At the ML-r2SCAN+rVV10 level, orthorhombic AuBaTe3Y in Pnma, No. 62 shows a hole effective mass of 0.5 mₑ. According to ML-r2SCAN+rVV10, monoclinic Cs4In2Te5 in Cm, No. 8 has a hole effective mass of 2.7 mₑ. At the ML-r2SCAN+rVV10, without spin-orbit coupling, averaged at 300 K, over all directions level, Co4Sb9K3 in R3 shows a mean hole effective mass m_h* of 1.2 mₑ. According to ML-r2SCAN+rVV10, triclinic F8Li2NbRb in P-1, No. 2 has a hole effective mass of 19 mₑ. At the ML-r2SCAN level, trigonal Ba3N8O6P6 in P-3, No. 147 shows a hole effective mass of 1.5 mₑ. According to ML-r2SCAN+U, tetragonal CoMnO6Te in P4_2nm, No. 102 has a hole effective mass of 4 mₑ. At the ML-r2SCAN+rVV10 level, La3MgAlS7 in P63 shows a hole effective mass of 1.3 mₑ. According to ML-r2SCAN+U, monoclinic O4PuRb in P2_1/c, No. 14 has a hole effective mass of 6 mₑ. At the ML-r2SCAN+rVV10 level, AgZnGaTe3 in Cc shows a hole effective mass of 0.5 mₑ. At the ML-r2SCAN level, monoclinic Ga3LuO6 in P2_1/c, No. 14 shows a hole effective mass of 5 mₑ. At the ML-r2SCAN level, tetragonal Cs2KNp2O7 in I4/mmm, No. 139 shows a hole effective mass of 13 mₑ. According to ML-r2SCAN+rVV10, monoclinic Au5Mg2S12Tl3Zn6 in Pm, No. 6 has a hole effective mass of 0.7 mₑ. At the ML-r2SCAN level, monoclinic NiO7Y4 in C2/m, No. 12 shows a hole effective mass of 2.0 mₑ. At the ML-r2SCAN level, monoclinic InS4Sc2 in C2/m, No. 12 shows a hole effective mass of 0.9 mₑ. According to ML-r2SCAN, Rb2Al3H6PtO10 in Cm has a hole effective mass of 10 mₑ. According to ML-r2SCAN, orthorhombic CrF3O6Sb2Sr3 in Cmcm, No. 63 has a hole effective mass of 7 mₑ. At the ML-r2SCAN level, orthorhombic Ba2Fe2GeO7 in P2_12_12_1, No. 19 shows a hole effective mass of 14 mₑ. According to ML-r2SCAN+rVV10, monoclinic C8H8FNO2 in P2_1/c, No. 14 has a hole effective mass of 9 mₑ. According to ML-r2SCAN+U, orthorhombic Mn4O10PbSr3 in Pmn2_1, No. 31 has a hole effective mass of 1.8 mₑ. At the ML-r2SCAN+U level, monoclinic AlBHfO5 in Cc, No. 9 shows a hole effective mass of 3 mₑ. At the ML-r2SCAN+rVV10 level, monoclinic H2NpO6P2 in C2/m, No. 12 shows a hole effective mass of 9 mₑ. At the ML-r2SCAN+rVV10 level, K2TeSe4 in I-4 shows a hole effective mass of 1.1 mₑ. At the ML-r2SCAN+rVV10 level, YSI in R-3m shows a hole effective mass of 0.9 mₑ. According to ML-r2SCAN+rVV10, tetragonal Be3HgTe4 in I-42m, No. 121 has a hole effective mass of 0.5 mₑ. At the ML-r2SCAN level, triclinic Ca5H2O8Si2 in P-1, No. 2 shows a hole effective mass of 5 mₑ. According to ML-r2SCAN+U, Ag2CeCoO4 in I-42m has a hole effective mass of 2.6 mₑ. According to ML-r2SCAN+rVV10, C8H8CuN2O6 in C2/m has a hole effective mass of 16 mₑ. At the ML-r2SCAN level, LiTlTiF6 in P312 shows a hole effective mass of 1.3 mₑ. At the ML-r2SCAN level, Ge5Te2S8 in P-4 shows a hole effective mass of 2.3 mₑ. At the ML-r2SCAN level, monoclinic As8BaO24Sr3 in P2_1, No. 4 shows a hole effective mass of 23 mₑ. According to ML-r2SCAN+rVV10, triclinic As2BaF12 in P-1, No. 2 has a hole effective mass of 23 mₑ. At the ML-r2SCAN level, monoclinic Be2F5K in C2, No. 5 shows a hole effective mass of 14 mₑ.